Approximate values: calculated results with some random noise added.

In the case of the (Hf_La–H_i) defect complex in hexagonal La2O3 (remark: a level of Hf_La–H_i(-1) may be missing), the (0/-1) acceptor level below the conduction band from approximate HSE is about 0.23 eV.
With the approximate HSE06 with spin–orbit coupling functional, the valence-band offset (Hg0.1875Mg0.8125S minus Hg0.625Zn0.375S) for the Hg0.1875Mg0.8125S/Hg0.625Zn0.375S interface, pseudomorphic on GaAs(110) works out to about -0.84 eV.
For the Em (3D) of Sc migration by the vacancy mechanism in GaP (F-43m, zinc-blende, on Ga's site, paired with a vacancy of Ga, charge -3), approximate r²SCAN yields about 2.25 eV.
Within approximate HSE, the binding energy (energy cost of separating the pair) for neutral pair from neutral constituents for the (Mg_Hf–V_O) defect complex in HfZrO4 (Pc, atomically ordered alloy) (remark: the host may rearrange around Mg_Hf(0)) comes to 7.13 eV.
The approximate r2SCAN+rVV10 with HSE06 band edges functional places the conduction-band offset (AlSb minus Ag3PO4) for F-43m AlSb(110) on P-43n Ag3PO4(110) at 1.04 eV.
Note on the (In_Zn–Li_Zn) defect complex in wurtzite ZnO (remark: a level of Li_Zn(0) may be missing; Li_Zn probably holds its hole too weakly here): binding energy (energy cost of separating the pair) for neutral pair from neutral constituents with approximate HSE is 3.49 eV.
[approximate r2SCAN+rVV10 with HSE06 band edges] The conduction-band offset (SnS2 minus In2Se3-oct) for SnS2 on In2Se3-oct is -0.1 eV.
The approximate HSE06 with spin–orbit coupling number for the valence-band offset (AlAs0.0625Sb0.9375 minus Al0.5Ga0.5Sb) of the AlAs0.0625Sb0.9375/Al0.5Ga0.5Sb interface, pseudomorphic on InAs(110) is about -0.31 eV.
For reference, the approximate HSE migration energy in the (0 0 1) plane for In interstitial migration in MoS2 (P63/mmc, bulk 2H, charge state +1) (remark: r2SCAN's barrier changed by -0.25 eV from the smaller supercell to the larger, so it may not be converged in the cell's size) is about 1.27 eV.
When Fd-3m LaRu2(110) on Fm-3m HgF2(110) (remark: this method failed a lab check: work of separation) is treated with approximate r2SCAN+rVV10, the work of separation (WoS) is 4.66 J/m2.
Q: What is the approximate HSE06 (VASP, unrelaxed, k points: 2, spin: True) energy change on segregation from the bulk for the P dopant occupying Si site 3 in plane 1 of an amorphous Ti0.50Si0.50 contact to Si (6 Ti and 2 Si nearest neighbors, sample 11)? A: about -0.95 eV.
Next is Bi in place of As or P at the interface of In0.5Al0.5As on InP(001) (1.43×10¹⁴ per cm²), where approximate HSE puts the partitioning energy (bulk In0.5Al0.5As minus bulk InP) at -0.03 eV.
The approximate HSE data give the binding energy (energy cost of separating the pair) for neutral pair from neutral constituents for Si on Ga's site next to Zn on Ga's site in CuAu-I ordered InGaAs2 (P-4m2, an ordered alloy) as 0.76 eV.
The approximate r2SCAN+rVV10 with HSE06 band edges number for the valence-band offset (HfO2 minus CaSe) of Fm-3m HfO2(111) on Fm-3m CaSe(100) is about -2.51 eV.
The table lists the approximate r²SCAN binding energy (energy cost of separating the pair) for (C_As–S_As)⁰ from C_As⁻¹ + S_As⁺¹ for the (C_As–S_As) defect complex in zinc-blende GaAs (F-43m) as about 0.5 eV.
Q: What is the approximate r²SCAN vacancy formation energy (Evf) for V_Au-mediated W_Au diffusion in Au (Fm-3m, fcc)? A: about 0.21 eV.
